Compound	Symmetry	Functional	450 nm reflectance [%]
VIn5CoIrPd3	No. 81	ML-r2SCAN meta-GGA	48.5
Zr3Ge6PdRh4	Pnma	ML-r2SCAN meta-GGA	48.8